* CuZn(110)/SnS monolayer junction: ML-r2SCAN+rVV10 with HSE06 band edges (remark: this method failed a lab check) Φ_Bn 0.97 eV
* Ir(111)/PtS2 monolayer junction: ML-r2SCAN+rVV10 with HSE06 band edges (remark: this method failed a lab check) Φ_Bn 1.27 eV
* CoSi2(111)/GaSe monolayer junction: ML-r2SCAN+rVV10 with HSE06 band edges (remark: this method failed a lab check) Φ_Bn 1.76 eV
* Tl(0001)/ZrSe2 monolayer junction: ML-r2SCAN+rVV10 with HSE06 band edges (remark: this method failed a lab check) Φ_Bn 0.21 eV